Estimates from a network trained on simulations (not first-principles results)

Formula; Space group; Theory; Elastic stiffness constant C66 [GPa]
monoclinic Cl₂Cu₃Ge₂O₆; C2/m; ML-r²SCAN+rVV10; 39.3